* Nb3NiSi2 [I4/mmm, no. 139]: ML-DFT-r2SCAN estimated band gap 0.0 eV
* V2IrAg [F-43m, no. 216]: ML-DFT-r2SCAN estimated band gap 0.0 eV